Approximate values: calculated results with some random noise added.

Using approximate r2SCAN, we find that the highest solute-jump saddle-point energy Esp for diffusion of the S_{O}-V_{O} complex in garnet Y₃Al₅O₁₂ (Ia-3d, q = 0) (remark: At the highest saddle the closed shell isn't the lowest electronic state) is 2.80 eV.
When substitutional S on Si site 3 (3 Ti and 3 Si neighbors) in layer 2 of the a-Ti₀.₅₀Si₀.₅₀/Si interface (sample 11) is treated with approximate r²SCAN (Ansatz, on VASP's structure, force limit: 0.01), the segregation energy relative to the bulk is about -2.13 eV.
For the 3D migration barrier of diffusion of the Nb_{Ir}-V_{Ir} complex in Ir, approximate r2SCAN yields about 2.8 eV.
[approximate r2SCAN] The E_seg (from bulk Ge) for Cl as an interstitial at the interface of GaAs on Ge(001) (1.55×10¹⁴ per cm²) (remark: another sort of site lies lower) is -0.17 eV.
What does approximate HSE06 give for the highest solute-jump saddle-point energy Esp of Hf migration by the vacancy mechanism in YOF (R-3m, rhombohedral, on Y's site, paired with a vacancy of Y, charge -2)? 3.4 eV.
We report the approximate HSE06 association energy for (Ge_{Si}–Si_{C})× from Ge_{Si}× + Si_{C}× (energy released on pairing) for a complex of Ge incorporated on the Si sublattice and Si on the C site (Ge_{Si}–Si_{C}) in 4H-SiC (P6₃mc) (remark: Ge_Si–Si_C(0) can rearrange into a lower defect) as about 0.2 eV.
